Machine-learning estimates, not calculations

## bixbyite In<sub>2</sub>O<sub>3</sub> in Ia-3, S incorporated on the O sublattice complexed with La incorporated on the In sublattice
ML-DFT-HSE06 results
remark: shallow levels aren't counted
trap level E<sub>t</sub> − E<sub>v</sub> (+4/+2): 0.9 eV

## ferroelectric orthorhombic HfO<sub>2</sub>, O vacancy complexed with W incorporated on the Hf sublattice
estimated DFT-HSE06 results
remark: shallow levels aren't counted
trap level E<sub>t</sub> − E<sub>v</sub> (+3/+2): 3.12 eV

## β-Ga<sub>2</sub>O<sub>3</sub> in C2/m, Ba incorporated on the Ga sublattice complexed with Ag incorporated on the Ga sublattice
ML-DFT-HSE06 results
remark: shallow levels aren't counted
trap level E<sub>t</sub> − E<sub>v</sub> (0/−1): 1.36 eV

## monoclinic ZrO<sub>2</sub> in P2<sub>1</sub>/c, interstitial Na complexed with interstitial C
ML-DFT-HSE06 results
remark: shallow levels aren't counted
trap level E<sub>t</sub> − E<sub>v</sub> (+1/−1): 3.33 eV

## low quartz (SiO<sub>2</sub>), Zn incorporated on the Si sublattice complexed with Ge incorporated on the Si sublattice
ML-predicted DFT-HSE06 results
remark: shallow levels aren't counted
trap level E<sub>t</sub> − E<sub>v</sub> (+1/0): 0.51 eV

## AlN, interstitial Cr complexed with Li incorporated on the Al sublattice
ML-estimated DFT-HSE06 results
remark: shallow levels aren't counted
trap level E<sub>t</sub> − E<sub>v</sub> (+2/+1): 0.94 eV

## GaN, Y incorporated on the Ga sublattice complexed with Li incorporated on the Ga sublattice
ML-predicted DFT-HSE06 results
remark: shallow levels aren't counted
trap level E<sub>t</sub> − E<sub>v</sub> (+1/0): 0.11 eV

## Si, interstitial Na complexed with a single vacancy
surrogate DFT-HSE06 results
remark: shallow levels aren't counted
trap level E<sub>t</sub> − E<sub>v</sub> (−1/−2): 1 eV

## alpha-Al<sub>2</sub>O<sub>3</sub>, Al vacancy complexed with Be incorporated on the Al sublattice
ML-estimated DFT-HSE06 results
remark: shallow levels aren't counted
trap level E<sub>t</sub> − E<sub>v</sub> (+3/+2): 0.02 eV

## zircon-type HfSiO<sub>4</sub>, Te incorporated on the O sublattice complexed with Ag incorporated on the Si sublattice
estimated DFT-HSE06 results
remark: shallow levels aren't counted
trap level E<sub>t</sub> − E<sub>v</sub> (+3/+1): 1.39 eV

## 4H-SiC, Sr incorporated on the Si sublattice complexed with Ga incorporated on the Si sublattice
ML-predicted DFT-HSE06 results
remark: shallow levels aren't counted
trap level E<sub>t</sub> − E<sub>v</sub> (0/−1): 0.9 eV

## zinc blende BN, N vacancy complexed with Nb incorporated on the B sublattice
ML-predicted DFT-HSE06 results
remark: shallow levels aren't counted
trap level E<sub>t</sub> − E<sub>v</sub> (0/−1): 4.39 eV

## ZnO, native Zn interstitial complexed with C incorporated on the O sublattice
ML-DFT-HSE06 results
remark: shallow levels aren't counted
trap level E<sub>t</sub> − E<sub>v</sub> (+1/0): 2.4 eV

## alpha-quartz GeO2 in P3121, Zr on Ge's site next to interstitial Cr
ML-estimated DFT-HSE06 results
remark: shallow levels aren't counted
trap level E<sub>t</sub> − E<sub>v</sub> (+1/0): 4.05 eV

## zircon (ZrSiO<sub>4</sub>), Zn incorporated on the Si sublattice complexed with Sb incorporated on the Si sublattice
ML-predicted DFT-HSE06 results
remark: shallow levels aren't counted
trap level E<sub>t</sub> − E<sub>v</sub> (+1/0): 1.07 eV

## hexagonal La<sub>2</sub>O<sub>3</sub>, interstitial Co complexed with Sn incorporated on the La sublattice
estimated DFT-HSE06 results
remark: shallow levels aren't counted
trap level E<sub>t</sub> − E<sub>v</sub> (+4/+3): 1.42 eV